compound, symmetry, functional, predicted direct band gap [eV]
ZrNi₂O₅, P1, ML-r2SCAN, 0.4
TiAgF₅, C2/c, ML-HSE06, 3.4